Na2CoSiO4 in Pc | ML-r2SCAN | formation energy -2.24 eV per atom
Ba2O3 in R-3 | ML-r2SCAN | electronic permittivity by r2SCAN 3.60